Rough figures, taken from calculations and perturbed at random

4H-SiC, C atom at an interstitial site beside a B atom occupying a Si site | approximate HSE06 | binding energy of the 0 complex 3.2 eV
monoclinic HfO2 (P21/c), first-neighbour pair formed by a single Li interstitial and a single Y atom replacing Hf | approximate HSE06 | binding energy (positive if they attract) (Fermi level at mid-gap) 0.39 eV
wurtzite GaN (P63mc), Ge-on-Ga substitution and C on the Ga sublattice on neighbouring sites | approximate HSE06 | binding energy (positive if they attract) (C_Ga(+1) + Ge_Ga(+1) + e⁻ → C_Ga–Ge_Ga(+1)) 0.7 eV
beta-Ga2O3, complex of C occupying one O site and C substituting for O at nearest-neighbour separation | approximate HSE06 (remark: C_O–C_O(+4) may not be converged; the host may rearrange around C_O–C_O(+4)) | binding energy (positive if they attract) (C_O(0) + C_O(+4) → C_O–C_O(+4)) 1.76 eV
α-quartz GeO2 (P3121), nearest-neighbor pair of interstitial hydrogen and fluorine replacing an oxygen atom | approximate HSE06 | binding energy (positive if they attract) (Fermi level at the host's own trapped hole's level) -0.17 eV
bixbyite Sc2O3, F occupying one O site paired with a single O vacancy at nearest-neighbour distance | approximate HSE06 | binding energy (positive if they attract) (Fermi level at the host's own trapped hole's level) -0.86 eV
silicon, B_Si-Co_i pair | approximate HSE06 | neutral complex dissociation energy 1.51 eV
InGaZnO4 (P2/m), single O vacancy immediately neighbouring N on the O sublattice, an ordered alloy | approximate HSE06 (remark: the host may rearrange around N_O–v_O(+4); N_O–v_O(+4) may not be converged; the host may rearrange around N_O(+2)) | binding energy for N_O(+2) + v_O(+2) → N_O–v_O(+4) 0 eV
HfZrO4 (Pc), substitutional F on the O sublattice next to La replacing a Hf atom, an ordered alloy | approximate HSE06 | binding energy (positive if they attract) (F_O(0) + La_Hf(-1) → F_O–La_Hf(-1)) 0.55 eV
cubic BN, H interstitial and the Si_B substitutional defect side by side | approximate HSE06 | binding energy (positive if they attract) (Si_B(+1) + H_i(-1) → Si_B–H_i(0)) 2.18 eV
wurtzite AlN, C at a site normally held by N with Ge occupying one Al site as its nearest neighbour | approximate HSE06 | binding energy (positive if they attract) (C_N(-1) + Ge_Al(+1) → C_N–Ge_Al(0)) 1.61 eV
rock-salt MgO, lithium on the magnesium site paired with scandium in place of one magnesium atom | approximate HSE06 | complex binding energy with E_F at mid-gap 0.69 eV
α-quartz SiO2, As_Si-C_O pair | approximate HSE06 (remark: As_Si–C_O can rearrange into a lower defect) | complex binding energy for total charge -1 2.35 eV
α-Al2O3, complex of substitutional C on the Al site and C at a site normally held by Al at nearest-neighbour separation | approximate HSE06 (remark: the host may rearrange around C_Al–C_Al(0); C_Al–C_Al(0) may not be converged) | neutral complex dissociation energy 5.57 eV
bixbyite Y2O3, Ge_Y-N_O complex | approximate HSE06 (remark: some electrons of Ge_Y–N_O(-3) may be the host's own; some electrons of Ge_Y(-2) may be the host's own) | binding energy for Ge_Y(-2) + N_O(-1) → Ge_Y–N_O(-3) -0.08 eV
orthorhombic Si2N2O, empty Si lattice site with O at a site normally held by N as its nearest neighbour | approximate HSE06 (remark: O_N–v_Si can rearrange into a lower defect; v_Si can rearrange into a lower defect) | energy gain upon O_N(+1) + v_Si(-1) → O_N–v_Si(0) 3.25 eV